Compound & Theory & Interface energy [J/m²] \\
\hline
Sc3RuC4 on In2AsP(001) & ML-r2SCAN & -0.46 \\
ZrCu₅/Ga₂AsP(110) Schottky contact & ML-r2SCAN & 0.59 \\
YZn/3C-SiC(001) Schottky contact & ML-r2SCAN & 1.42 \\
PdGa on 4H-SiC(000-1) & ML-r2SCAN & 1.78 \\
Ti₃Ir/GaAs(110) Schottky contact & ML-r2SCAN & 0.17 \\
RhGe/GaSb(110) Schottky contact & ML-r2SCAN & 0.61 \\
V₂AlC/Cd₂SeTe(001) Schottky contact & ML-r2SCAN & 0.40 \\
HfSn/ZnO(101̄0) Schottky contact & ML-r2SCAN & -2.52 \\
InBi/AlN(0001̄) Schottky contact & ML-r2SCAN & 1.94 \\
Sc5Pb3 on F-terminated diamond(111) & ML-r2SCAN & -5.36 \\
NbTe₂/H-terminated diamond(110) Schottky contact & ML-r2SCAN & -0.09 \\
ZrCo2 on Si(111) & ML-r2SCAN & -0.16 \\
YSn₃/SiGe(001) Schottky contact & ML-r2SCAN & 0.35 \\
YPd₃/InP(110) Schottky contact & ML-r2SCAN & 0.11 \\
Pd₂B/InGaP₂(001) Schottky contact & ML-r2SCAN & 0.47 \\
Ti₂AlN/F-terminated diamond(001) Schottky contact & ML-r2SCAN & -3.42 \\
ZrMo₂/O-terminated diamond(111) Schottky contact & ML-r2SCAN & -4.92 \\
Y/H-terminated diamond(111) Schottky contact & ML-r2SCAN & -0.11 \\
LaSe on GaSb(001) & ML-r2SCAN & 0.20 \\
Sc₅Si₃/Si(111) Schottky contact, with segregated C & ML-r2SCAN & 0.60 \\
PtTe/O-terminated diamond(111) Schottky contact & ML-r2SCAN & -1.78 \\
NbSn₂/H-terminated diamond(110) Schottky contact & ML-r2SCAN & 0.05 \\
Nb₃Au/GaAs(110) Schottky contact & ML-r2SCAN & 0.71 \\
CuS₂/SiGe(001) Schottky contact & ML-r2SCAN & -0.22 \\
TiNi₂Ga/Si(111) Schottky contact, with segregated Ba & ML-r2SCAN & 0.16 \\
PtSb/Si(001) Schottky contact, with segregated Li & ML-r2SCAN & -0.03 \\
Ta2B on diamond(111) & ML-r2SCAN & 3.58 \\
Pd2Si on InAs(001) & ML-r2SCAN & 0.91 \\
YNi₅/BeTe(001) Schottky contact & ML-r2SCAN & 0.25 \\
Pt3Pb on β-Ga2O3(001) & ML-r2SCAN & 1.29 \\
NiSb₂/H-terminated diamond(001) Schottky contact & ML-r2SCAN & 0.85 \\
LaIr₅/BeTe(001) Schottky contact & ML-r2SCAN & -0.49 \\